Crystal	Space group	Method	Remark	Predicted minimum direct band gap [eV]
LiHgScF6	P4_2nm	ML-r²SCAN+U	-	4.0
Sr2InTaO6	C2/m	ML-HSE	-	5.9
CsK2Ca3La3Cl18	I4/mmm	ML-HSE	-	6.0
magnesium indium selenide	I-4	ML-r²SCANh	-	2.4
C17H14IN3O4	C2/c	ML-HSE	-	3.4
ZrP2S8	P-4n2	ML-HSE	-	2.6
Rb2AgAlSbAs	C2/m	ML-r²SCAN	-	1.2
Ba3AsN	P3121	ML-r²SCAN+rVV10	-	1.0
cadmium thiogermanate	Cc	ML-HSE	-	2.4
C20H16Cl2O4	P-1	ML-HSE	-	3.5
PaSiTiO6	P-31c	ML-HSE	-	2.2
AuNiF7	P-1	ML-r²SCAN+U+rVV10	-	1.6
SrInCu2W2N7	I-42m	ML-r²SCAN	-	1.1
potassium trifluorostannate(II)	Pm-3m	ML-HSE	-	3.4
rubidium monosilicide	Fm-3m	ML-r²SCAN	-	1.7
AgMgInSe3	Cm	ML-r²SCAN+rVV10	-	0.7
K2Rb3VSe4S2	Pm	ML-HSE	-	1.8
K2Cd2SnBrCl7	I4mm	ML-HSE	-	3.7
KInS2	P6_3/mmc	ML-r²SCAN	-	2.6
YCu2NbO6	P2_1/c	ML-r²SCAN+U	-	1.9
ZnHgAs4P	Cm	ML-HSE	-	1.0
LiMn3O10	P-1	ML-HSE	-	2.7
RbHoP2O7	P21/c	ML-HSE	4f levels left out	7.0
Sn2Si3Se5	Pnma	ML-r²SCAN+rVV10	-	1.1
YHIBr	R3m	ML-r²SCAN+rVV10	-	3.7
Sr3Rh2O9	Im-3	ML-r²SCAN	-	0.8
Nd3PO7	Ibca	ML-HSE	4f levels left out	5.4
RuNa2O5	P-1	ML-HSE	-	2.0
Be7Sn7As4O24	P-1	ML-r²SCAN+U	-	2.8
thallium bismuth disulfide	R-3m	ML-r²SCANh	-	1.1
Ba2HoGaO5	P2_1	ML-r²SCAN+U	4f levels left out	4.0
AuInSiO5	P42_12	ML-r²SCAN	-	2.2